Surrogate-model predictions

Task: estimate the ML-estimated r²SCAN+rVV10 result for hexagonal Dy(0001) on tetragonal TaMoN(001).
Answer: W_sep 2.63 J/m²

Task: estimate the ML-estimated r²SCAN+rVV10 result for pyrochlore Bi2Ru2O7(111) on monoclinic SrSiO3(10-1) (remark: this method failed a lab check: work of separation).
Answer: W_sep 1.1 J/m²

Q: What does ML-estimated r²SCAN+rVV10 give for W(110) on ZrO2(210) (polar orthorhombic hafnia structure) (remark: this method failed a lab check: a work of adhesion's change between two substrates)?
A: The W_sep is 1.81 J/m².

Task: estimate the ML-estimated r²SCAN+rVV10 result for D022 NbGa3(101) on cubic LaRh2(111).
Answer: W_sep 3.22 J/m²

Task: estimate the ML-estimated r²SCAN+rVV10 result for the Ca(001)/SrO-terminated SrTiO3(001) (cubic perovskite type) interface (remark: this method failed a lab check: a work of adhesion's change between two substrates).
Answer: W_sep 0.64 J/m²

Task: estimate the ML-estimated r²SCAN+rVV10 result for cubic Ti2C(100) on fcc Pb(111).
Answer: W_sep 1.85 J/m²

Task: estimate the ML-estimated r²SCAN+rVV10 result for tetragonal Ta2Si(211) on rhombohedral PdCoO2(0001).
Answer: W_sep 5.67 J/m²

Q: What does ML-estimated r²SCAN+rVV10 give for antiperovskite Ti3AlN(100) on hexagonal Ru(10-10)?
A: The W_sep is 4.73 J/m².

Q: What does ML-estimated r²SCAN+rVV10 give for Cmcm ZrSi2(021) on Pm-3m TbMg(100)?
A: The W_sep is 2.77 J/m².

Q: What does ML-estimated r²SCAN+rVV10 give for cubic ZnS(110) on pyrochlore Lu2Sn2O7(110)?
A: The W_sep is 0.9 J/m².

Task: estimate the ML-estimated r²SCAN+rVV10 result for hexagonal Hf5Si3(0001) on InSe(0001) [P6_3/mmc] (remark: this method failed a lab check: work of separation).
Answer: W_sep 2.29 J/m²

Q: What does ML-estimated r²SCAN+rVV10 give for cubic TmMg(100) on α-CdP2(100) (remark: this method failed a lab check: work of separation)?
A: The W_sep is 2.26 J/m².

Q: What does ML-estimated r²SCAN+rVV10 give for tetragonal WSi2(001) on orthorhombic BaPd(010)?
A: The W_sep is 1.74 J/m².

Q: What does ML-estimated r²SCAN+rVV10 give for cubic YIr2(110) on half-Heusler ZrCoBi(110) (remark: this method failed a lab check: work of separation)?
A: The W_sep is 3.28 J/m².

Task: estimate the ML-estimated r²SCAN+rVV10 result for hexagonal V2AlC(10-10) on tetragonal Zr2Si(101).
Answer: W_sep 2.39 J/m²

Task: estimate the ML-estimated r²SCAN+rVV10 result for cubic LaRu2(111) on bcc Nb(110).
Answer: W_sep 2.95 J/m²

Task: estimate the ML-estimated r²SCAN+rVV10 result for hexagonal MgB2(10-11) on hexagonal Zr(10-11).
Answer: W_sep 3.57 J/m²

Q: What does ML-estimated r²SCAN+rVV10 give for Pm-3m TiRu(100) on P42/nmc HfO2(101) (remark: this method failed a lab check: work of separation)?
A: The W_sep is 2.7 J/m².

Task: estimate the ML-estimated r²SCAN+rVV10 result for P4/mbm Nb3Si2(110) on Pnma Rb2ZnCl4(001) (remark: this method failed a lab check: work of separation).
Answer: W_sep 0.81 J/m²

Q: What does ML-estimated r²SCAN+rVV10 give for Pm-3m PrHg(110) on Pm-3m Fe4N(111)?
A: The W_sep is 2.93 J/m².

Q: What does ML-estimated r²SCAN+rVV10 give for C15 YNi2(110) on cubic MgAu(110)?
A: The W_sep is 2.61 J/m².

Task: estimate the ML-estimated r²SCAN+rVV10 result for hexagonal Mg(0001) on orthorhombic NiGe(001).
Answer: W_sep 1.98 J/m²

Q: What does ML-estimated r²SCAN+rVV10 give for tetragonal TiH2(101) on rhombohedral B6As(01-12) (remark: this method failed a lab check: work of separation)?
A: The W_sep is 2.83 J/m².

Q: What does ML-estimated r²SCAN+rVV10 give for P63/mmc Dy(0001) on Pm-3n V3Si(111)?
A: The W_sep is 3.3 J/m².